Values estimated by a neural network for materials that may not exist (not calculations)

| Compound | Symmetry | Theory | Resistivity scaling figure of merit ρλ for the best axis [×10⁻¹⁶ Ω m²] |
|---|---|---|---|
| LaSnBi intermetallic | No. 63 | ML-r2SCAN+rVV10 | 15.4 |